Values estimated by a neural network for possibly hypothetical materials

trigonal InBS (P31m, #157) by ML-r2SCAN+rVV10 => formation enthalpy -0.3 eV per atom
La2Au3In (Fmmm) by ML-r²SCAN => formation enthalpy -0.8 eV per atom
hexagonal RhNi4Ba (P6/mmm, #191) by ML-r²SCAN => formation enthalpy 0.0 eV per atom
Ag2CdSiS4 (Pmn21) by ML-HSE06+D3 => formation enthalpy -0.5 eV per atom
K2PbHgF8 (P2/m) by ML-r²SCAN => formation enthalpy -2.3 eV per atom
orthorhombic AgZn10Ca12P (Cmmm, #65) by ML-r²SCAN => formation enthalpy -0.3 eV per atom
rhombohedral Ce2Se2S (R-3m, #166) by ML-HSE06+D3 => formation enthalpy -2.2 eV per atom
monoclinic C3H9POSi (P21/c, #14) by ML-r2SCAN+rVV10 => formation enthalpy -0.4 eV per atom
Mg4Ti5SnO16 (Cm) by ML-r2SCANh => formation enthalpy -3.1 eV per atom
orthorhombic In2AgCu (Amm2, #38) by ML-r²SCAN => formation enthalpy 0.0 eV per atom
orthorhombic Zn5Au4Sr2 (Fmmm, #69) by ML-r²SCAN => formation enthalpy -0.5 eV per atom
CaBiCuTaO6 (Pc) by ML-HSE => formation enthalpy -2.1 eV per atom
orthorhombic Co6Be18Mg3SiGe4 (Immm, #71) by ML-r²SCAN => formation enthalpy -0.1 eV per atom
orthorhombic AgSr2Ca (Pnma, #62) by ML-r²SCAN => formation enthalpy -0.1 eV per atom
tetragonal In3Zn8Ba3 (I4mm, #107) by ML-r²SCAN => formation enthalpy -0.3 eV per atom
tetragonal NiAg5Pd4 (P4/mmm, #123) by ML-r²SCAN => formation enthalpy 0.0 eV per atom